Surrogate-model predictions

Within ML-predicted r²SCAN+rVV10, neodymium antimonide (100) deposited on barium chloride (100) (remark: this method failed a lab check: work of separation) is found to have a work of separation W_sep of 0.64 J/m2.

Within ML-predicted r²SCAN+rVV10, ScPt(110) deposited on V3Ge(110) is found to have a work of separation W_sep of 3.83 J/m2.

Fm-3m Ag(100) on Pm-3m Sr3SnO(110) was studied in ML-predicted r²SCAN+rVV10, where its work of separation W_sep equals 1.1 J/m2.

Within ML-predicted r²SCAN+rVV10, FeNi3(111) deposited on Ta4AlC3(0001) is found to have a work of separation W_sep of 5.1 J/m2.

zirconium digermanide (021) deposited on ruthenium dioxide (100) was studied in ML-predicted r²SCAN+rVV10, where its work of separation W_sep equals 2.46 J/m2.

Within ML-predicted r²SCAN+rVV10, BaAg5(0001) deposited on tin niobate (100) (remark: this method failed a lab check: work of separation) is found to have a work of separation W_sep of 1.24 J/m2.

NbRuSb(110) deposited on neodymium aluminate (10-14) was studied in ML-predicted r²SCAN+rVV10, where its work of separation W_sep equals 1.63 J/m2.

dysprosium dihydride (111) deposited on HoRh(111) was studied in ML-predicted r²SCAN+rVV10, where its work of separation W_sep equals 2.08 J/m2.

Within ML-predicted r²SCAN+rVV10, lutetium monosulfide (100) deposited on neodymium(0001) is found to have a work of separation W_sep of 1.38 J/m2.

Within ML-predicted r²SCAN+rVV10, AgScO2(0001) deposited on strontium zinc oxide (100) is found to have a work of separation W_sep of 1.99 J/m2.

R-3m GeSb2Te4(0001) on P-3m1 BaMg2As2(0001) was studied in ML-predicted r²SCAN+rVV10, where its work of separation W_sep equals 0.58 J/m2.

Fm-3m ZrB12(111) on R-3m Bi2GeTe4(0001) was studied in ML-predicted r²SCAN+rVV10 (remark: this method failed a lab check: work of separation), where its work of separation W_sep equals 1.13 J/m2.